A fitted model's guesses for materials that may not exist (not simulated directly).

Calculations on cesium metatitanate (Cs2TiO3) (I-43m) with ML-HSE06 yield a predicted band gap of 5.49 eV.
With ML-r2SCAN+rVV10, we obtain for K3LiTh2Se6 (C2/m) an electron effective mass of 0.94 electron masses.
With ML-r2SCAN, we obtain for a (001) slab of CsAu2Cd2 (I4/mmm) a work function of 1.70 eV.
With ML-r2SCAN, we obtain for LaRuSb3 (I4mm) (remark: without LO-TO splitting) a highest zone-center phonon of 217 cm⁻¹.